Surrogate-model predictions

Crystal, Functional, Remark, W_sep [J/m^2]
Cr(110) on V-ended V2AlC(0001) (211 MAX structure), ML-predicted r2SCAN+rVV10, "this method has passed no lab check, and failed one on pairs that react", 5.2
CuAl2 (101) with a Bi (01-12) overlayer, ML-predicted r2SCAN+rVV10, -, 1.3
Pnnm In4Te3(010) on Pnma Rb2ZnCl4(010), ML-predicted r2SCAN+rVV10, -, 0.2
TiC (100) with a Ni3Se2 (10-11) overlayer, ML-predicted r2SCAN+rVV10, -, 1.6